Machine-learning estimates, not calculations

{"compound": "wurtzite GaN", "system": "complex of niobium in place of one gallium atom and a S_N substitution", "method": "ML-HSE06", "binding energy for Nb_Ga(+1) + S_N(+1) → Nb_Ga–S_N(+2) [eV]": -0.42}
{"compound": "cubic BN", "system": "nearest-neighbor pair of Ta in place of one B atom and Se in place of one N atom", "method": "estimated HSE06", "binding energy associated with Se_N(+1) + Ta_B(0) → Se_N–Ta_B(+1) [eV]": 0.75}
{"compound": "zinc-blende SiGe", "space_group": "F-43m", "system": "B on Si's site next to Sb on Ge's site, an ordered alloy", "method": "ML-HSE06", "binding energy evaluated at the conduction band's bottom [eV]": 0.51}
{"compound": "wurtzite ZnO", "system": "B-on-Zn substitution immediately neighbouring a single Ge atom replacing Zn", "method": "surrogate HSE06", "equilibrium binding energy at mid-gap [eV]": -0.69}
{"compound": "monoclinic HfO2", "space_group": "P21/c", "system": "Ba on Hf's site next to Sr on Hf's site", "method": "surrogate HSE06", "binding energy (positive if they attract) (Ba_Hf(0) + Sr_Hf(-2) → Ba_Hf–Sr_Hf(-2)) [eV]": 1.03}
{"compound": "orthorhombic Si2N2O", "system": "single S atom replacing N as a nearest neighbour of F on the O sublattice", "method": "surrogate HSE06", "charge-conserving binding energy for F_O(-1) + S_N(+1) → F_O–S_N(0) [eV]": 1.44}
{"compound": "4H-SiC", "system": "Be substituting for Si with the Li interstitial as its nearest neighbour", "method": "surrogate HSE06", "association energy for Be_Si(-2) + Li_i(+1) → Be_Si–Li_i(-1) [eV]": 2.1}
{"compound": "wurtzite AlN", "space_group": "P63mc", "system": "Sr-on-Al substitution adjacent to the Hf-on-Al substitution", "method": "ML-estimated HSE06", "binding energy (positive if they attract) (Hf_Al(+1) + Sr_Al(0) → Hf_Al–Sr_Al(+1)) [eV]": 0.27}
{"compound": "Hf0.5Zr0.5O2 in hafnia's polar orthorhombic form, with Hf and Zr in alternate (001) planes", "system": "Ga at a Hf site beside Fe substituting for Hf", "method": "ML-predicted HSE06", "binding energy (positive if they attract) (Fe_Hf(0) + Ga_Hf(-1) → Fe_Hf–Ga_Hf(-1)) [eV]": 0.22}
{"compound": "rutile GeO2", "system": "nearest-neighbor pair of a F_i interstitial and a B_Ge substitution", "method": "ML-HSE06", "binding energy (attraction positive) for B_Ge(0) + F_i(+1) → B_Ge–F_i(+1) [eV]": 1.54}
{"compound": "α-Al2O3", "system": "C_Al-P_Al pair", "method": "ML-HSE06", "binding energy (positive if they attract) (C_Al(+1) + P_Al(+2) → C_Al–P_Al(+3)) [eV]": 0.6}
{"compound": "2H-WS2", "space_group": "P63/mmc", "system": "Si replacing a W atom beside F at a S site", "method": "surrogate HSE06", "binding energy in the neutral charge state [eV]": 1.62}
{"compound": "diamond cubic Si", "system": "As on the Si site next to Ge substituting for Si", "method": "ML-HSE06", "binding energy (positive if they attract) (As_Si(+1) + Ge_Si(0) → As_Si–Ge_Si(+1)) [eV]": -0.01}
{"compound": "β-Si3N4", "system": "Ga_Si-Ti_Si complex", "method": "surrogate HSE06", "binding energy associated with Ga_Si(-1) + Ti_Si(0) → Ga_Si–Ti_Si(-1) [eV]": 0.02}
{"compound": "hexagonal La2O3", "system": "interstitial H adjacent to interstitial vanadium", "method": "ML-estimated HSE06", "binding energy (energy released on pairing) for H_i^{-1} + vanadium_i^{0} → (H_i–vanadium_i)^{-1} [eV]": 0.33}
{"compound": "cubic ZnS", "system": "Mg at a site normally held by Zn next to C on the S sublattice", "method": "ML-HSE06", "binding energy of the pair in charge state +2 [eV]": 0.32}